Surrogate-model predictions

Tl(0001) on ThO2(111) (fluorite structure) / estimated r²SCAN+rVV10 (remark: this method failed a lab check: a work of adhesion's change between two substrates) / W$_{sep}$ 0.44 J/m²
TaN (10$\bar{1}$1) [P$\bar{6}$m2] on cubic YIr$_2$ (100) / estimated r²SCAN+rVV10 / W$_{sep}$ 3.94 J/m²
R-3m PdCoO2(01-15) on R-3m Ti5Al2C3(0001) / estimated r²SCAN+rVV10 / W$_{sep}$ 5.09 J/m²
fcc Au (111) on β-Mo$_2$N (001) / estimated r²SCAN+rVV10 / W$_{sep}$ 2.7 J/m²
P-6m2 WC(10-11) on Cmcm Fe3Al2Si4(010) / estimated r²SCAN+rVV10 / W$_{sep}$ 3.98 J/m²
tetragonal Ta$_2$B (211) on NaCl-type ThGe (100) / estimated r²SCAN+rVV10 / W$_{sep}$ 3.15 J/m²
hexagonal TiSe (10$\bar{1}$0) on cubic ScPt (111) / estimated r²SCAN+rVV10 / W$_{sep}$ 1.82 J/m²
cubic Co$_2$MnSi (110) on hexagonal ZrB$_2$ (0001) / estimated r²SCAN+rVV10 / W$_{sep}$ 4.62 J/m²
R-3m Ba3P2O8(0001) on Pnma SrZnO2(001) / estimated r²SCAN+rVV10 / W$_{sep}$ 0.63 J/m²
hexagonal Nb$_2$GaC (0001) on CsCl-type PrHg (110) / estimated r²SCAN+rVV10 / W$_{sep}$ 2.9 J/m²
tetragonal MgAs$_4$ (101) on orthorhombic KCuO$_2$ (010) / estimated r²SCAN+rVV10 / W$_{sep}$ 0.76 J/m²
R-3m HgIn(01-12) on Fm-3m Al(110) / estimated r²SCAN+rVV10 / W$_{sep}$ 1.2 J/m²
Pbcn V2C(010) on Pm-3m RuAl(100) / estimated r²SCAN+rVV10 / W$_{sep}$ 5.63 J/m²
Ga (010) deposited on Ta$_2$C (01$\bar{1}$1) (anti-CdI2 structure) / estimated r²SCAN+rVV10 (remark: this method has passed no lab check, and failed one on pairs that react) / W$_{sep}$ 2.7 J/m²
In(101) on LaGaO3(010) (orthorhombic perovskite structure) / estimated r²SCAN+rVV10 (remark: this method failed a lab check: a work of adhesion's change between two substrates) / W$_{sep}$ 1.59 J/m²
P63/mmc Nb4AlC3(0001) on Pn-3m SiC2N4(111) / estimated r²SCAN+rVV10 (remark: this method failed a lab check: work of separation) / W$_{sep}$ 1.99 J/m²